Surrogate-model predictions

Q: What does ML-predicted HSE06 give for substitutional Ta on the Hf site adjacent to Lu at a site normally held by Hf in polar orthorhombic HfO2 (space group Pca21)?
A: The fixed-charge binding energy (q = +1) is 0.11 eV.